monoclinic rhodium aluminum arsenide (Rh4Al3As) (Pm) by ML-DFT (r2SCAN) → ε_2^inter(1.5 eV) 18.8